Predictions of a model fitted to DFT for materials that may not exist (not calculations)

tetragonal TaPd6V [P4/mmm]
functional: ML-r2SCAN
reflectance (650 nm): 60.4 %